ML estimates for possibly hypothetical materials (not first-principles results):

Calculations on MgAl2As2Se in Pmn2_1, no. 31 with ML-HSE06 with spin-orbit coupling yield a predicted bandgap energy of 2.5 eV.
Calculations on NaAlO2 (sodium aluminum oxide) in I-42d, no. 122 with ML-DD-r2SCANH yield a predicted bandgap energy of 8.4 eV.